crystal & functional & Schottky barrier Φ$_n$ [eV] \\
\hline
In(101) on Y2O3(110) (bixbyite structure) & ML-r2SCAN+rVV10 with HSE06 band edges & 1.9 \\
Al(111) on In2O3(0001) (corundum structure) & ML-r2SCAN+rVV10 with HSE06 band edges & -0.7 \\
platinum (111) on top of sodium chloride (110) (rock salt type) & ML-r2SCAN+rVV10 with HSE06 band edges & 3.5 \\
platinum (001) on top of yttrium tantalate ($\bar{1}$11) (M′-fergusonite type) & ML-r2SCAN+rVV10 with HSE06 band edges & 2.6 \\
Pb(111) on CaF2(110) (fluorite structure) & ML-r2SCAN+rVV10 with HSE06 band edges & 4.3 \\
titanium nitride (001) on top of tantalum pentoxide (110) (B-type pentoxide type) & ML-r2SCAN+rVV10 with HSE06 band edges & 1.0 \\
rhenium (0001) on top of lithium metasilicate (100) (lithium metasilicate type) & ML-r2SCAN+rVV10 with HSE06 band edges & 3.1 \\
lanthanum (001) on top of Al$_2$SiO$_5$ (001) (andalusite type) & ML-r2SCAN+rVV10 with HSE06 band edges & 2.2 \\
nickel monoaluminide (110) on top of sodium fluoride (110) (rock salt type) & ML-r2SCAN+rVV10 with HSE06 band edges & 2.5 \\
CuZn (110) on top of lithium aluminate (100) (γ-LiAlO2 type) & ML-r2SCAN+rVV10 with HSE06 band edges & 2.6 \\
bismuth (0001) on top of zinc metatitanate (10$\bar{1}$4) (ilmenite type) & ML-r2SCAN+rVV10 with HSE06 band edges & 1.1 \\
ruthenium aluminide (110) on top of tungsten trioxide (010) (monoclinic tungsten trioxide type) & ML-r2SCAN+rVV10 with HSE06 band edges & -0.1 \\